# Learned estimates of DFT results for known or invented materials (not first-principles results)

At the ML-r2SCAN+rVV10 level, amorphous In11As3Te6Se80 (remark: a learned potential made the glass) shows a Young's modulus of elasticity of 17.0 GPa.
According to ML-DFT-r2SCAN, amorphous Mo65W11N24 (remark: a learned potential made the glass; the modulus is about 15% above a fully relaxed glass's) has a Young's modulus of elasticity of 212 GPa.
According to ML-r2SCAN+rVV10, amorphous Ga41Sr38Si13Zn8 oxide (remark: a learned potential made the glass) has a Young's modulus of elasticity of 70 GPa.
According to ML-DFT-r2SCAN, amorphous W69Ti25Zn6 (remark: a learned potential made the glass; the modulus is about 15% above a fully relaxed glass's) has a Young's modulus of elasticity of 171 GPa.
According to ML-r2SCAN+rVV10, amorphous Si4As37Te59 (remark: a learned potential made the glass) has a Young's modulus of elasticity of 19.2 GPa.
According to ML-r2SCAN+rVV10, amorphous Ge9P6Se38S47 (remark: a learned potential made the glass) has a Young's modulus of elasticity of 11.4 GPa.
According to ML-r2SCAN+rVV10, amorphous Ir63Ti37 oxide (remark: a learned potential made the glass) has a Young's modulus of elasticity of 96 GPa.
At the ML-r2SCAN+rVV10 level, amorphous Ti50Ag30Ta20 oxide (remark: a learned potential made the glass) shows a Young's modulus of elasticity of 94 GPa.
According to ML-r2SCAN+rVV10, glassy Sn–Nb–Y–O–N (23.7 at.% Sn, 7.3 at.% Nb, 5.5 at.% Y, 43.2 at.% O and 20.3 at.% N) (remark: a learned potential made the glass) has a Young's modulus of elasticity of 112 GPa.
At the ML-r2SCAN+rVV10 level, amorphous (ZnO)0.658(Ga2O3)0.215(In2O3)0.128 (remark: a learned potential made the glass) shows a Young's modulus of elasticity of 99 GPa.
According to ML-DFT-r2SCAN, amorphous Co79N10Al11 (remark: a learned potential made the glass; the modulus is about 15% above a fully relaxed glass's) has a Young's modulus of elasticity of 153 GPa.
At the ML-r2SCAN+rVV10 level, amorphous Al36La33Ta25Zr6 oxynitride with 18% N (remark: a learned potential made the glass) shows a Young's modulus of elasticity of 105 GPa.
According to ML-DFT-r2SCAN, Ni87P13 glass (remark: a learned potential made the glass; the modulus is about 15% above a fully relaxed glass's) has a Young's modulus of elasticity of 120 GPa.
At the ML-r2SCAN+rVV10 level, amorphous Sn40Y13As21S26 (remark: a learned potential made the glass) shows a Young's modulus of elasticity of 41.7 GPa.
At the ML-r2SCAN+rVV10 level, amorphous In19Ge48P15Te18 (remark: a learned potential made the glass) shows a Young's modulus of elasticity of 52.5 GPa.
At the ML-r2SCAN+rVV10 level, amorphous 71SiO2·19.4Sc2O3·9.7P2O5 (remark: a learned potential made the glass) shows a Young's modulus of elasticity of 70 GPa.
According to ML-r2SCAN+rVV10, amorphous In62As28Bi10 oxide (remark: a learned potential made the glass) has a Young's modulus of elasticity of 84 GPa.
At the ML-DFT-r2SCAN level, W65Ti26B9 glass (remark: a learned potential made the glass; the modulus is about 15% above a fully relaxed glass's) shows a Young's modulus of elasticity of 188 GPa.
At the ML-r2SCAN+rVV10 level, amorphous Ta54Sc24Hf17Si5 oxide (remark: a learned potential made the glass) shows a Young's modulus of elasticity of 108 GPa.
At the ML-r2SCAN+rVV10 level, amorphous Zr88Mo12 oxide (remark: a learned potential made the glass) shows a Young's modulus of elasticity of 127 GPa.
At the ML-r2SCAN+rVV10 level, amorphous Si70Ba16B14 oxynitride with 62% N (remark: a learned potential made the glass) shows a Young's modulus of elasticity of 109 GPa.
According to ML-r2SCAN+rVV10, amorphous Te57B30Pb13 oxide (remark: a learned potential made the glass) has a Young's modulus of elasticity of 40.8 GPa.
According to ML-r2SCAN+rVV10, amorphous Ni67Al33 oxide (remark: a learned potential made the glass) has a Young's modulus of elasticity of 122 GPa.
According to ML-r2SCAN+rVV10, amorphous C71Ca29 oxynitride with 13% N (remark: a learned potential made the glass) has a Young's modulus of elasticity of 56 GPa.